Estimates, from a fitted model

Columns: ML-estimated band gap [electronvolts]; ML-estimated melting point [K]; ML-estimated room-temperature thermal conductivity [W/m·K]
CsPbI2.67Br0.33: 1.87, 778, 0.230
MnTl2I4: 2.79, 640, 0.412
Ca0.54P2Cd2.46: 1.13, 1250, 2.58
CrSb0.05Bi0.95O3: 1.53, 1629, 1.90
Ta2S2O9: 4.21, 1075, 3.77
GeKS4Sc: 2.54, 1199, 1.67
Fe1.11Ti0.89O3: 1.46, 1712, 3.51
Ge1.32Bi4Si1.68O12: 3.89, 1353, 1.95
SrRh2O4: 1.69, 1862, 5.2
Al2SeO4: 4.92, 1418, 4.19
Ti2MgS5: 0.86, 1424, 1.81
LaLi3Sb2: 0.57, 1446, 2.43
Gd2Si2S2O5 (I4/mmm): 4.17, 1717, 2.76
Mn4Ni3EuO12: 1.22, 1678, 4.05
In2Li2GeO6: 4.15, 1586, 5.7
Hg2.85Pb0.15AsSe4I: 2.06, 771, 0.314
K2SMo3O12: 3.20, 888, 1.64
MgSm0.06La1.94IrO6: 0.80, 1931, 3.19
Mg2P0.2Nb0.8N3: 3.07, 1972, 5.0
CoSiH2O4: 4.22, 1083, 3.47
Na3SO4: 5.18, 1023, 2.04
V0.02Fe0.98Sb2S (Im-3): 0.30, 1101, 2.92
ZnMnEuSb2: 0.53, 1177, 1.65
Tl0.86In0.8Sn0.14Se2: 1.74, 911, 0.422
Ge0.2Sn0.8S: 1.28, 950, 0.88
P0.9B0.1: 1.79, 815, 7.3
Rb2Ga2Ge3S10: 3.17, 1018, 1.18
GaN0.84P0.16: 2.76, 1989, 27.7
CdPt0.9Si0.1F6: 3.56, 837, 1.86
VYb2S4: 1.14, 1731, 1.79
Ag2Zn3Se4: 1.77, 1298, 0.94
PbSrN2: 0.98, 1314, 6.2